Surrogate-model predictions

When AlB2(10-12) (P6/mmm) grown on Sr4P2O(110) (I4/mmm) is calculated with ML-r2SCAN+rVV10 (remark: this method failed a lab check: work of separation), the work of separation is 1.35 J m⁻².
When Ca(110) (Fm-3m) grown on NbIr(110) (P4/mmm) is calculated with ML-r2SCAN+rVV10, the work of separation is 2.27 J m⁻².